1. interface of SrxPb1−xSnO3 (x = 0.5) with CaSnO3, coherently strained to (001)-oriented BaHf0.5Ge0.5O3: an ML model of a dielectric-dependent hybrid + spin-orbit coupling (remark: this method failed a lab check) ΔEv (Sr0.5Pb0.5SnO3 relative to CaSnO3) 1.15 eV